Estimates from a network trained on simulations for known or invented materials.

ML-r2SCAN run on PtPr (014) surface (Pnma) finished: vacuum work function = 3.03 eV